crystal  space group  method  remark  result
Al8Cd2As7PSe2  P-1  ML-HSE06, on the structure from r²SCAN  -  electronic permittivity in HSE06 7.66
Nb3Ga2 on GaN(000-1)  -  ML-r²SCAN with HSE06 band edges  this method failed a lab check  electron barrier 1.06 eV